Machine-learning estimates, not calculations

estimated HSE06 gives a nearest-neighbor Mn_i–P_N pair in wurtzite GaN (space group #186) an association energy (isolated defects minus complex) for (P_N-Mn_i)^3+ from P_N^0 + Mn_i^3+ of 0.46 eV.

ML-predicted HSE06 gives B on In's site next to Li on In's site in zinc-blende InP (space group F-43m) an association energy (isolated defects minus complex) for (B_In-Li_In)^2- from B_In^0 + Li_In^2- of 0.02 eV.

ML-predicted HSE06 gives a nearest-neighbor Si_Zr–Ge_Zr pair in baddeleyite (ZrO2) an association energy (isolated defects minus complex) for (Ge_Zr-Si_Zr)^2- from Ge_Zr^2- + Si_Zr^0 of 0.57 eV.

estimated HSE06 gives Mg on Si's site next to a vacancy of Si in Si2N2O (space group Cmc21) (remark: shallow levels aren't counted) a (2−/4−) thermodynamic transition level below the conduction band edge of 2.86 eV.

ML-predicted HSE06 gives Sc on Si's site next to interstitial Cl in 4H-SiC (space group P63mc) an association energy (isolated defects minus complex) for (Sc_Si-Cl_i)^2- from Sc_Si^- + Cl_i^- of 0.29 eV.

estimated HSE06 gives a nearest-neighbor Zr_Ga–Fe_Ga pair in zinc-blende GaP (remark: shallow levels aren't counted) a (+/0) thermodynamic transition level above the valence band edge of 0.47 eV.

estimated HSE06 gives the vanadium interstitial adjacent to Ga incorporated on the Al sublattice in alpha-Al2O3 (space group #167) (remark: shallow levels aren't counted) a (+/0) thermodynamic transition level above the valence band edge of 5.8 eV.

ML-HSE06 gives a nearest-neighbor V_B–Sr_B pair in hexagonal BN (remark: shallow levels aren't counted) a (+/0) thermodynamic transition level above the valence band edge of 1.38 eV.

ML-HSE06 predicts that a nearest-neighbor Cu_i–Cd_Si pair in HfSiO4 (space group #141) has an association energy (isolated defects minus complex) for neutral pair from neutral constituents of 7.83 eV.

ML-estimated HSE06 gives a nearest-neighbor S_O–Cu_Hf pair in HfO2 (space group #29) (remark: shallow levels aren't counted) a (−/2−) thermodynamic transition level above the valence band edge of 2.98 eV.

surrogate HSE06 predicts that a nearest-neighbor Fe_i–Si_C pair in diamond (C) has an association energy (isolated defects minus complex) for (Si_C-Fe_i)^2+ from Si_C^0 + Fe_i^2+ of 0.48 eV.

ML-predicted HSE06 predicts that Bi on Ge's site next to interstitial Be in diamond-cubic Ge (space group Fd-3m) has an association energy (isolated defects minus complex) for neutral pair from neutral constituents of 0.44 eV.

ML-HSE06 predicts that a nearest-neighbor Ni_i–Be_i pair in argutite (GeO2) has an association energy (isolated defects minus complex) for (Be_i-Ni_i)^4+ from Be_i^2+ + Ni_i^2+ of -1.28 eV.

ML-predicted HSE06 predicts that Cl migration by the interstitial mechanism in MoS2 (space group P63/mmc) (bulk 2H, charge -1) has a migration barrier of 0.92 eV.

ML-estimated HSE06 predicts that a nearest-neighbor C_i–Li_Ga pair in monoclinic Ga2O3 (remark: shallow levels aren't counted) has a (+/0) thermodynamic transition level above the valence band edge of 1.37 eV.

estimated HSE06 gives a nearest-neighbor Cl_i–Cd_Y pair in cubic Y2O3 (space group #206) (remark: shallow levels aren't counted) a (−/2−) thermodynamic transition level above the valence band edge of 3.04 eV.

estimated HSE06 predicts that a nearest-neighbor Mg_Ga–Hf_Ga pair in zinc-blende GaAs has an association energy (isolated defects minus complex) for neutral pair from neutral constituents of 1.66 eV.

estimated r2SCAN predicts that interstitial Ru diffusion in ordered Si0.5Ge0.5 (space group #216) (ordered zinc-blende, charge state +1) has a migration barrier of 0.85 eV.

ML-predicted HSE06 predicts that interstitial N diffusion in YF3 (space group #62) (orthorhombic, charge state +3) has a migration barrier of 1.09 eV.

ML-HSE06 gives a nearest-neighbor Cu_i–Te_As pair in CuAu-I ordered In0.5Ga0.5As (space group #115) (ordered alloy phase) an association energy (isolated defects minus complex) for (Te_As-Cu_i)^2+ from Te_As^+ + Cu_i^+ of -0.31 eV.

ML-predicted HSE06 gives C on O's site next to a vacancy of O in wurtzite BeO (space group P63mc) an association energy (isolated defects minus complex) for (C_O-V_O)^+ from C_O^0 + V_O^+ of 2.16 eV.

estimated HSE06 gives Ni on La's site next to Sn on La's site in hexagonal La2O3 (space group P-3m1) (remark: shallow levels aren't counted) a (3−/4−) thermodynamic transition level above the valence band edge of 4.39 eV.

ML-predicted HSE06 gives a nearest-neighbor Zr_Sn–W_Sn pair in tetragonal rutile SnO2 an association energy (isolated defects minus complex) for (W_Sn-Zr_Sn)^2+ from W_Sn^2+ + Zr_Sn^0 of 0.21 eV.

estimated HSE06 predicts that a nearest-neighbor Ca_Si–Be_Si pair in α-quartz SiO2 has an association energy (isolated defects minus complex) for Fermi level at the valence band maximum of 2.71 eV.